ML estimates for real and hypothetical materials.

Q: What does ML-HSE06 + SOC give for In$_{0.125}$Al$_{0.8125}$Ga$_{0.0625}$N/In$_x$Al$_{1-x}$N (x = 0.375) on Al$_{0.4375}$Ga$_{0.5625}$N(10$\bar{1}$0) (remark: this method failed a lab check)?
A: The VBO (first layer relative to the second layer) is -0.52 eV.

Task: estimate the ML-r2SCAN+rVV10 with HSE06 band edges result for the point defect Mn$_{Ga}$ in HgGa$_4$As$_4$Se (R3m) (remark: further charges may be stable).
Answer: (-1/0) defect level above the top of the valence band 0.20 eV

Task: estimate the ML-DFT (r2SCAN) result for Ti$_3$Ni$_{20}$Pd$_6$ (P1).
Answer: ρ(300 K) 23.0 μΩ-cm

Task: estimate the ML-r2SCAN+rVV10 result for amorphous Te$_{61}$As$_{25}$Si$_{14}$ (remark: a learned potential made the glass).
Answer: mass per unit volume 4.96 g/cm³

Task: estimate the ML-DFT (r2SCAN) result for Ca$_6$Co$_7$Sn$_4$Ge$_4$Pt$_7$ (C2/m).
Answer: enthalpy of formation -0.56 eV per atom

Q: What does ML-DFT (r2SCAN) give for AgGa$_6$ (P4/mmm)?
A: The intraband plasma frequency is 8.84 eV.

Task: estimate the ML-DFT (r2SCAN) result for a (110) slab of Cs$_3$Ho$_3$Ge$_5$O$_{16}$ (P2$_1$3) (remark: 4f levels left out).
Answer: ionization potential 5.10 eV

Task: estimate the ML-DFT (r2SCAN) result for NdMg2InO5 (Iba2).
Answer: incompressibility 142 GPa

Task: estimate the ML-DFT (r2SCAN) result for a (201) slab of ScZn$_2$Ga$_3$ (Cmmm).
Answer: work function Φ 4.18 eV

Task: estimate the ML-r2SCAN+rVV10 result for Y2InCl7 (Pnma).
Answer: electron effective mass m* 1.91 m₀

Q: What does ML-DFT (r2SCAN) give for the (01-13) surface of TlNbTe2 (P-3m1)?
A: The work function Φ is 4.06 eV.

Q: What does ML-r2SCAN with HSE06's shift give for amorphous TiO$_2$-MgO-WO$_3$ (20 mol% MgO and 9 mol% WO$_3$, balance TiO$_2$) (remark: a learned potential made the glass; this method failed a lab check)?
A: The predicted Tauc gap energy E$_T$ is 4.06 eV.

Q: What does ML-r2SCAN+rVV10 give for the (10-14) surface of CaCO3 (R-3c)?
A: The ionization potential is 6.20 eV.

Task: estimate the ML-r2SCAN+rVV10 result for Ti$_2$InN(0001) (P6$_3$/mmc)/NbP(101) (I4$_1$md) (remark: this method failed a lab check).
Answer: separation work 4.56 J/m²

Q: What does ML-DFT (r2SCAN) give for the interface between MoRh$_3$ and InAlAs$_2$(110)?
A: The interface energy E$_{int}$ is 0.61 J/m².

Q: What does ML-HSE06+D3 give for Ba$_5$As$_3$ (P6$_3$/mcm)?
A: The predicted energy band gap is 0.00 eV.